Estimates for ideal, clean interfaces

ML-estimated r2SCAN+rVV10 gives I4/mmm ZrH2(101) on Fm-3m Na2Te(110) (remark: this method failed a lab check: work of separation) a work of interfacial separation of 0.6 J/m².
ML-estimated r2SCAN+rVV10 predicts that Pt3Sn(111) on NbSi2(0001) (C40 structure) (remark: this method has passed no lab check, and failed one on pairs that react) has a work of separation (WoS) of 3.8 J/m².
ML-estimated r2SCAN+rVV10 gives R-3 ScCl3(0001) on R-3 Ba2BiSbO6(0001) a work of interfacial separation of 0.3 J/m².
ML-estimated r2SCAN+rVV10 gives Pbcn Mo2C(010) on P42/mnm TiO2(101) (remark: this method failed a lab check: work of separation) a work of interfacial separation of 3 J/m².
ML-estimated r2SCAN+rVV10 predicts that P4/mmm BaNb4O6(100) on Pnma Cr3C2(101) has a work of interfacial separation of 3.6 J/m².
ML-estimated r2SCAN+rVV10 predicts that Cr (110) bonded to GeO₂ (100) (rutile type) (remark: this method failed a lab check: a work of adhesion's change between two substrates) has a work of separation (WoS) of 3.6 J/m².
ML-estimated r2SCAN+rVV10 predicts that Ag (001) bonded to CuAl2-type Ni₂B (101) (remark: this method has passed no lab check, and failed one on pairs that react) has a work of separation (WoS) of 2.7 J/m².
ML-estimated r2SCAN+rVV10 predicts that TaN (10-10) (P-6m2)/antiferroelectric PbZrO₃ (011) (remark: this method failed a lab check: work of separation) has a work of interfacial separation of 1.1 J/m².
ML-estimated r2SCAN+rVV10 gives cubic Laves phase YPt₂ (110)/trigonal TiSe₂ (0001) a work of interfacial separation of 1.4 J/m².
ML-estimated r2SCAN+rVV10 predicts that cubic Ir (100)/cubic Ca₃SnO (100) (remark: this method failed a lab check: work of separation) has a work of interfacial separation of 1.7 J/m².
ML-estimated r2SCAN+rVV10 predicts that cubic TmMg (100)/trigonal Ta₂C (01-11) has a work of interfacial separation of 2.9 J/m².
ML-estimated r2SCAN+rVV10 predicts that hexagonal La (0001)/cubic BN (110) (remark: this method failed a lab check: work of separation) has a work of interfacial separation of 1.6 J/m².
ML-estimated r2SCAN+rVV10 predicts that monoclinic YTaO₄ (010)/orthorhombic Cs₂S₃ (110) has a work of interfacial separation of 0.5 J/m².
ML-estimated r2SCAN+rVV10 predicts that spinel MgSc₂S₄ (100)/cubic SrO (100) has a work of interfacial separation of 0.8 J/m².
ML-estimated r2SCAN+rVV10 predicts that face-centered cubic Pt (111)/cubic Ir (110) has a work of interfacial separation of 4.5 J/m².
ML-estimated r2SCAN+rVV10 gives Rh (001) bonded to fluorite-type CoSi₂ (110) (remark: this method has passed no lab check, and failed one on pairs that react) a work of separation (WoS) of 4.7 J/m².
ML-estimated r2SCAN+rVV10 predicts that orthorhombic antiperovskite Ca₃AsN (100)/cubic RbCl (110) has a work of interfacial separation of 0.6 J/m².
ML-estimated r2SCAN+rVV10 gives Pm-3m LaZn(100) on Pm-3m MgAu(110) a work of interfacial separation of 2 J/m².
ML-estimated r2SCAN+rVV10 gives cubic BaNbO₃ (111)/CaF2-type NiSi₂ (111) a work of interfacial separation of 2.7 J/m².
ML-estimated r2SCAN+rVV10 gives TiSi₂ (010) (Fddd)/orthorhombic Ca₂SnO₄ (010) (remark: this method failed a lab check: work of separation) a work of interfacial separation of 2.2 J/m².
ML-estimated r2SCAN+rVV10 gives tetragonal Y₂Ge₂O₇ (001)/cubic InSb (110) a work of interfacial separation of 0.8 J/m².
ML-estimated r2SCAN+rVV10 gives hexagonal Be (0001)/rhombohedral RbTmS₂ (10-14) (remark: this method failed a lab check: work of separation) a work of interfacial separation of 0.9 J/m².
ML-estimated r2SCAN+rVV10 gives cubic BaSnO₃ (100)/tetragonal Ba₂CaWO₆ (110) a work of interfacial separation of 3.1 J/m².
ML-estimated r2SCAN+rVV10 predicts that tetragonal MnPd (110)/monoclinic V₂O₅ (001) (remark: this method failed a lab check: work of separation) has a work of interfacial separation of 1.9 J/m².